{"compound": "ScTaC2", "space_group": "Pnma", "system": "pair of Ta_Sc and Sc_Ta antisite defects, charge: 0", "method": "ML-r2SCAN", "energy cost of swapping two nearby atoms [eV]": 0.9}